Cu7BiAuO10 [P4/mmm], (105) surface by ML-r²SCAN -> work function Φ 5.26 eV